crystal & functional & remark & static dielectric constant \\
\hline
amorphous 51MgO·23.5Na$_2$O·18.3ZrO$_2$·7.2Y$_2$O$_3$ & ML-r²SCAN & a learned potential made the glass & 12 \\